Predictions of a model fitted to DFT:

When the trigonal SrCa2As2 (0001) surface [P-3m1] is calculated with ML-r2SCAN+rVV10, the ionization potential is 3.18 eV.